Machine-learning estimates, not calculations

Formula	Symmetry	System	Theory	Result
w-AlN	-	Ni(i)–Ga(Al)	surrogate HSE06	binding energy Eb for (Ga(Al)-Ni(i))^{+1} from Ga(Al)^{0} + Ni(i)^{+1} (positive = bound) 0.05 eV
beta-Ga2O3	C2/m	In on Ga's site next to Zn on Ga's site	ML-predicted HSE06	binding energy Eb for EF at midgap (positive = bound) 0.02 eV
zinc-blende GaAs	F-43m	Y(Ga)–Ga(As)	estimated HSE06	binding energy Eb for (Ga(As)-Y(Ga))^{0} from Ga(As)^{0} + Y(Ga)^{0} (positive = bound) 0.33 eV
alpha-Al2O3	-	V(Al)–Li(Al)	estimated HSE06	binding energy Eb for (Li(Al)-V(Al))^{+1} from Li(Al)^{0} + V(Al)^{+1} (positive = bound) 1.42 eV
diamond cubic Si	Fd-3m	Ag on Si's site next to N on Si's site	surrogate HSE06	binding energy Eb for (Ag(Si)-N(Si))^{+1} from Ag(Si)^{0} + N(Si)^{+1} (positive = bound) 1.61 eV
alpha-quartz SiO2	P3221	Na(i)–Se(O)	ML-HSE06	binding energy Eb for neutral pair from neutral constituents (positive = bound) 0.51 eV
ordered Hf0.5Zr0.5O2	Pc	Y(Zr)–Sc(Zr), ordered alloy phase	ML-estimated HSE06	binding energy Eb for neutral pair from neutral constituents (positive = bound) 0.9 eV
anatase TiO2	I41/amd	Al on Ti's site next to interstitial Li	estimated HSE06	binding energy Eb for (Al(Ti)-Li(i))^{+1} from Al(Ti)^{0} + Li(i)^{+1} (positive = bound) 0.21 eV
monoclinic ZrO2	-	H(i)–S(O)	estimated HSE06	binding energy Eb for neutral pair from neutral constituents (positive = bound) 0.34 eV
monoclinic HfO2	P21/c	Ta on Hf's site next to W on Hf's site	estimated HSE06	binding energy Eb for neutral pair from neutral constituents (positive = bound) 0.11 eV
rhombohedral LaAlO3	R-3c	Se(O)–As(Al)	ML-estimated HSE06	binding energy Eb for (As(Al)-Se(O))^{-2} from As(Al)^{-2} + Se(O)^{0} (positive = bound) 0.57 eV
zinc-blende Si0.5Ge0.5	-	Re(Ge)–F(Si), ordered alloy phase	ML-predicted HSE06	binding energy Eb for EF at the CBM (positive = bound) 1.82 eV
zinc-blende GaP	F-43m	V(Ga)–As(P)	ML-predicted HSE06	binding energy Eb for (As(P)-V(Ga))^{-2} from As(P)^{0} + V(Ga)^{-2} (positive = bound) 0.48 eV
wurtzite GaN	P63mc	interstitial Be next to interstitial Be	ML-estimated HSE06	binding energy Eb for neutral pair from neutral constituents (positive = bound) -0.05 eV
InGaZnO4	P2/m	Sn on Ga's site next to Te on O's site, an ordered alloy	surrogate HSE06	binding energy Eb for EF at the VBM (positive = bound) -1.78 eV
zinc-blende InP	-	Ga(In)–As(In)	surrogate HSE06	binding energy Eb for EF at the CBM (positive = bound) 0.05 eV